Calculated results with some random noise added

cubic Y2O3, complex formed by a F dopant on an O site and a Hf dopant on an Y site
functional: approximate HSE06
pairing energy for Fermi level at the host's own trapped hole's level (positive means attraction): -0.34 eV

m-HfO2, complex formed by a Sc dopant on a Hf site and a W dopant on a Hf site
functional: approximate HSE06
pairing energy for Sc_Hf⁻ + W_Hf⁻ → (Sc_Hf-W_Hf)²⁻ (positive means attraction): 0.14 eV